Every entry in this file is a machine-learned estimate of what the listed functional would return, not a calculated or measured result. Some random noise has been added.

Applied to the Ti interstitial at the interface of amorphous Sc0.8Y0.2O1.5 on Si(001) (remark: an idealized interface; a learned potential made the glass), ML-predicted r2SCAN gives the segregation energy (final minus initial energy as the dopant leaves the semiconductor interior for the best interface site) as about -0.3 eV.
Note that the ML-predicted r2SCAN minimum segregation energy (interface minus semiconductor interior, at the most favourable site) for an interstitial W atom in the interfacial region of NiGa (CsCl type)/Si(111) (remark: an idealized interface) is -3.6 eV.
With exchange and correlation described by ML-predicted r2SCAN, the segregation energy (dopant energy at the best interface site minus that inside the semiconductor) for substitutional B at an interface site in the amorphous Y0.8Ta0.2O1.7/SiGe3(001) stack (remark: an idealized interface; a learned potential made the glass) is -0.3 eV.
For the segregation energy (dopant energy at the best interface site minus that inside the semiconductor) of an interstitial Li atom at the interface that SiGe(001) forms with Al (fcc) (remark: an idealized interface), ML-predicted r2SCAN yields -0.9 eV.
Going by ML-predicted r2SCAN, the interface segregation energy for S substituting for Si at an interface site in the Rh2Si/SiGe(001) stack (remark: an idealized interface) should be -2.42 eV.
If you need the interface segregation energy (lowest-energy interface site minus semiconductor bulk site) for Te occupying one Ge site at the plane of contact between Lu3Si5 and Ge(001) (remark: an idealized interface), ML-predicted r2SCAN gives -2.61 eV.
ML-predicted r2SCAN predicts the bulk-to-interface segregation energy for the Bi-on-Si substitution at the interface of SiGe(001) with an overlayer of Sr5Ge3 (relaxed from COD 8101451) (remark: an idealized interface) to be -1.1 eV.
In ML-predicted r2SCAN, the minimum segregation energy (interface minus semiconductor interior, at the most favourable site) associated with the S interstitial in the interfacial region of PdGe (MnP type)/Si(111) (remark: an idealized interface) is -2.58 eV.
System: the Zn interstitial at the plane of contact between amorphous ErLaO3 and Si(001) (remark: an idealized interface; a learned potential made the glass); functional: ML-predicted r2SCAN; best-site segregation energy (interface minus semiconductor interior): about -1.7 eV.
ML-predicted r2SCAN puts the energy of segregation (dopant at the optimal interface site minus dopant in the semiconductor) for an extra S atom between lattice sites at the interface between TiC and Si(111) (remark: an idealized interface) at about -3.0 eV.
